Within ML-r2SCAN and PBEsol+U, tetragonal InLiO2 (#141) is found to have a static dielectric constant ε_0 of 23.6. CrPS3 (Pnma) was studied in ML-r2SCAN and r2SCAN+rVV10, where its static dielectric constant ε_0 equals 12.4. orthorhombic BeCdSe2 (#31) was studied in ML-r2SCAN and r2SCAN+rVV10, where its static dielectric constant ε_0 equals 9.2. monoclinic CdLiO6TaTi (#7) was studied in ML-HSE06, where its static dielectric constant ε_0 equals 77. monoclinic LuNO4 (#14) was studied in ML-r2SCAN+U and HSE06, where its static dielectric constant ε_0 equals 9.4. Within ML-r2SCAN, rhombohedral F16Pb3S (#146) is found to have a static dielectric constant ε_0 of 12.0. Within ML-r2SCAN, triclinic Ba2GaRhSe5 (#2) is found to have a static dielectric constant ε_0 of 14.0. BeSiAs2 (I-42d) was studied in ML-r2SCANh, where its static dielectric constant ε_0 equals 10.0. tetragonal CMgO2 (#122) was studied in ML-r2SCANh, where its static dielectric constant ε_0 equals 4.33. Within ML-r2SCAN and r2SCAN+rVV10, rhombohedral Cl9Lu2Rb3 (#167) is found to have a static dielectric constant ε_0 of 7.1. Within ML-r2SCAN and r2SCAN+rVV10, rhombohedral I6K2NaY (#146) is found to have a static dielectric constant ε_0 of 6.14. Within ML-r2SCAN+U and HSE06, monoclinic KLiMnO2 (#12) is found to have a static dielectric constant ε_0 of 9.5. Within ML-r2SCANh, tetragonal CaO39Sr2Ti18 (#109) is found to have a static dielectric constant ε_0 of 58.4. orthorhombic F12N2Pt2Re4Sn (#63) was studied in ML-r2SCAN+U+rVV10 and HSE06, where its static dielectric constant ε_0 equals 9.5. monoclinic AgCuF6Ga (#15) was studied in ML-r2SCAN and HSE06, where its static dielectric constant ε_0 equals 6.27. Within ML-r2SCAN, PbYCuSe3 (Cmcm) is found to have a static dielectric constant ε_0 of 43.1. triclinic LiO6TiV2 (#1) was studied in ML-r2SCAN+U and HSE06, where its static dielectric constant ε_0 equals 24.4. Within ML-r2SCANh, trigonal As4CdNa2S4Te4 (#156) is found to have a static dielectric constant ε_0 of 106. Within ML-HSE06, orthorhombic BCsF4 (#62) is found to have a static dielectric constant ε_0 of 5.25. monoclinic AlO4Ta (#12) was studied in ML-HSE06, where its static dielectric constant ε_0 equals 11.4. RbHfReN4 (R-3m) was studied in ML-r2SCANh, where its static dielectric constant ε_0 equals 12.1. W2TeS3 (Imm2) was studied in ML-r2SCAN, where its static dielectric constant ε_0 equals 12.7. tetragonal KLiP2Pd2S8 (#140) was studied in ML-r2SCAN, where its static dielectric constant ε_0 equals 7.1. Within ML-r2SCAN, tetragonal NiO32Sn3Zr12 (#121) is found to have a static dielectric constant ε_0 of 42.4.